We used a machine-learned model to estimate what the named method would give for every value below; these are not calculations or measurements. Some random noise has been added.

ML-r2SCAN | an interface between Nb3In (relaxed from COD 1538629) and Si(111) containing Sc at an interstitial site (remark: an idealized interface) | interface segregation energy | -2.7 eV
The segregation energy per atom (most stable interface position minus a position inside the semiconductor) obtained with ML-r2SCAN for an interstitial Fe atom at the interface of Si(110) with an overlayer of ErSi (remark: an idealized interface) is about -2.00 eV.
In this work, the interface segregation energy (referenced to the dopant inside the semiconductor, negative if the best interface site attracts it) for the Mg-on-Si substitution at the boundary between Si(001) and a film of ErAs (remark: an idealized interface) at the ML-r2SCAN level is about -3.2 eV.
Turning to a single Ti interstitial at the interface of Si(001) with an overlayer of amorphous Sn0.6Zn0.4O1.6 (remark: an idealized interface; a learned potential made the glass), the ML-r2SCAN segregation energy amounts to about -2.0 eV.
Checked the ML-r2SCAN interface segregation energy for Pd3B (relaxed from COD 1511295) on Si(001) with the Al-on-Si substitution at the interface (remark: an idealized interface) and got -2.2 eV.
Evaluating the best-site segregation energy (interface minus semiconductor interior) for B on the Si sublattice sitting between the YB12 film and the Si(110) surface (remark: an idealized interface) with ML-r2SCAN gives -0.06 eV.
